Machine-learning estimates for materials that may not exist.

formula & space group & system & functional & result \\
\hline
O4 Pt1 Ru1 & I4₁md & - & ML-r²SCAN & direction-averaged phonon thermal conductivity of the isotopically pure crystal at 300 K from the Boltzmann transport equation with r2SCAN 52 W m⁻¹ K⁻¹ \\
Cd4SiAs2Se3 & I-4m2 & temperature: 300 & ML-r²SCAN & direction-averaged phonon thermal conductivity of the isotopically pure crystal at 300 K from the Boltzmann transport equation with r2SCAN 4 W m⁻¹ K⁻¹ \\
As1 Bi1 Sr2 Zn1 & Cmc2₁ & at 300 K & ML-r²SCAN+rVV10 & isotopically pure κph 1.4 W m⁻¹ K⁻¹ \\
SrPb4SeS4 & I4/m & at 300 K & ML-r²SCAN+rVV10 & isotopically pure κph 1.3 W m⁻¹ K⁻¹ \\
F9 La1 S1 Sn2 & I2₁2₁2₁ & - & ML-r²SCAN & direction-averaged phonon thermal conductivity of the isotopically pure crystal at 300 K from the Boltzmann transport equation with r2SCAN 0.9 W m⁻¹ K⁻¹ \\
Mg2 Se1 Te1 & Pm & - & ML-r²SCAN & direction-averaged phonon thermal conductivity of the isotopically pure crystal at 300 K from the Boltzmann transport equation with r2SCAN 10 W m⁻¹ K⁻¹ \\
In2 Mg2 Se1 Te4 & P3̄m1 & - & ML-r²SCAN+rVV10 & direction-averaged phonon thermal conductivity of the isotopically pure crystal at 300 K from the Boltzmann transport equation with r2SCAN 1.9 W m⁻¹ K⁻¹ \\
B2 Mg2 Mn1 O3 Te3 & Fmm2 & at 300 K & ML-r²SCAN+U & isotopically pure κph 4 W m⁻¹ K⁻¹ \\
Cd2In2S5 & R3m & at 300 K & ML-r²SCAN+rVV10 & isotopically pure κph 2.6 W m⁻¹ K⁻¹ \\
GeSi6Se12S2 & P3m1 & at 300 K & ML-r²SCAN & isotopically pure κph 4 W m⁻¹ K⁻¹ \\
α-HfF₄ & - & - & ML-r²SCAN & direction-averaged phonon thermal conductivity of the isotopically pure crystal at 300 K from the Boltzmann transport equation with r2SCAN 5 W m⁻¹ K⁻¹ \\
Ba4 N1 P7 Si4 & Pc & - & ML-r²SCAN+rVV10 & direction-averaged phonon thermal conductivity of the isotopically pure crystal at 300 K from the Boltzmann transport equation with r2SCAN 1.4 W m⁻¹ K⁻¹ \\
Ge1 K1 O5 Ta1 & C2/c & at 300 K & ML-r²SCAN & isotopically pure κph 3 W m⁻¹ K⁻¹ \\
Se3 Si1 Sn1 & C2/m & - & ML-r²SCAN+rVV10 & direction-averaged phonon thermal conductivity of the isotopically pure crystal at 300 K from the Boltzmann transport equation with r2SCAN 1.6 W m⁻¹ K⁻¹ \\
NaO2Au & Cc & at 300 K & ML-r²SCAN & isotopically pure κph 8 W m⁻¹ K⁻¹ \\
Co3 O8 Sb1 Zn1 & R3̄m & at 300 K & ML-r²SCAN+U & isotopically pure κph 25 W m⁻¹ K⁻¹ \\